# Machine-learning estimates for possibly hypothetical materials (not simulated directly)

ML-r²SCAN gives BaSc2Si3O10 (space group No. 11) (calculated at 300 K) an isotopically pure lattice thermal conductivity of 4 W/(m K).
ML-r²SCAN gives Sr2PdZnAs2O2 (space group P-4m2) a shear modulus of 33 GPa.
ML-r2SCAN+rVV10 predicts that single-layer MoSe2/NiSi2 (110) has a unrelaxed work of separation of 0.4 J/m².
ML-r2SCAN+U gives BaFe2O4 (space group No. 9) (remark: without LO-TO splitting) a top optical phonon of 763 cm⁻¹.
an ML model of a learned potential gives amorphous 75SiO2-25Sc2O3 (mol%) a density of 2.8 g/cm³.
ML-r2SCAN+rVV10 with HSE06 band edges gives Fd-3m Pd13Te3(100) on Pm-3m BaZrO3(100) (remark: this method failed a lab check) an electron barrier of 2.0 eV.
ML-r²SCAN gives Li4Mg3Be4Cd2Si2Te15 (space group No. 1) a predicted band gap of 2.0 eV.
ML-r2SCANh gives Na7SbO6 (space group No. 146) (remark: without LO-TO splitting) a top optical phonon of 603 cm⁻¹.
ML-r2SCAN+D3 predicts that amorphous As27Ge15Ga5Te53 (remark: a learned potential made the glass) has a formation energy of 0.1 eV/atom.
ML-r²SCAN gives K2BiF8 (space group No. 12) (calculated at 300 K) an isotopically pure lattice thermal conductivity of 0.7 W/(m K).
ML-r²SCAN predicts that Sr22Y11Al7In14 (space group No. 2) has a bulk modulus of 33 GPa.
ML-HSE06+SOC predicts that a Ga0.3125In0.6875As/Zn0.1875Cd0.1875Mg0.625S0.3125Se0.6875 heterostructure on a (001) In0.5Ga0.5As substrate (remark: this method failed a lab check) has a hole barrier from the first layer into the second of 1.6 eV.
ML-r²SCAN gives the (100) surface of CaGeI4 (space group C2/m) an ionization potential of 6.4 eV.
ML-r²SCAN gives KBa3BiP2Ru3O17 (space group No. 11) a bulk modulus of 80 GPa.
ML-r2SCAN+U gives Ca2ScWO6 (space group No. 148) a hole mass of 4 m_e.
ML-r2SCAN with HSE06 band edges predicts that a Mo antisite on the Y site in Y2Mo3O12 (space group No. 60) (remark: further charges may be stable) has a transition level above valence band (+1/0) of 3.3 eV.
ML-HSE06+SOC predicts that Al0.75Ga0.25P0.8125Sb0.1875/Al0.75Ga0.25As0.875P0.125 on Ge(110) (remark: this method failed a lab check) has a hole barrier from the first layer into the second of 0.1 eV.
ML-r²SCAN predicts that Sr2Ga2Te5 (space group No. 61) has an electronic permittivity by r2SCAN of 7.9.
ML-r2SCAN+rVV10 with HSE06 band edges gives single-layer SnO/W (110) (remark: this method failed a lab check) an electron barrier of 1.7 eV.
ML-HSE predicts that the (110) surface plane of NaErMo2O8 (space group No. 15) (from the bulk band edges) (remark: 4f levels left out) has an ionization potential of 8.8 eV.
ML-r²SCAN gives amorphous 92ZrO2·8SiO2 (remark: a learned potential made the glass) a static dielectric constant of 22.
ML-r²SCAN predicts that MgPd3Ga2 (space group No. 107) has a predicted band gap of 0.0 eV.
ML-r²SCAN gives the (11-1) surface of Ca3Sr2Ge2N6 (space group C2/c) an ionization potential of 2.9 eV.
ML-r2SCAN+rVV10 gives the (011) surface of C18H14N4 (space group P-1) an ionization potential of 5.5 eV.
ML-r2SCAN+rVV10 with HSE06 band edges predicts that Aea2 Si2CN4 (100) covered by I4/mmm KrF2 (112) has a valence offset (film less substrate) of -1.4 eV.
ML-HSE gives Mg3BiSb (space group P-1) a predicted band gap of 1.1 eV.
ML-r2SCAN+rVV10 gives Sb7OsBr12 (space group No. 148) a predicted band gap of 0.7 eV.
ML-r2SCAN+rVV10 with HSE06 band edges predicts that Pm-3n Mo3Ga (100) on I-42d AgAlS2 (101) (remark: this method failed a lab check) has an electron barrier of 1.3 eV.
ML-HSE06+SOC gives In0.25Al0.75As0.75Sb0.25/InAs on GaSb(110) (remark: this method failed a lab check) a hole barrier from the first layer into the second of 0.0 eV.
ML-r²SCAN predicts that SmTi2Ir2 (space group I4/mmm) (remark: 4f levels left out) has a predicted band gap of 0.0 eV.
ML-r²SCAN gives amorphous Hf40S44Te16 (remark: a learned potential made the glass) a static dielectric constant of 20.
ML-r²SCAN gives La3MgHf2 (space group No. 164) a bulk modulus of 43 GPa.